* Ti8Ta24CuAg7 (P4mm), (001) surface: ML-RPBE energy of hydrogen adsorption with the revised Perdew–Burke–Ernzerhof (RPBE) functional -0.24 eV
* Fm-3m SrS(100) on Pnma Ca2Si(100): ML-r²SCAN+rVV10 with HSE06 band edges valence band step from Ca2Si to SrS -2.99 eV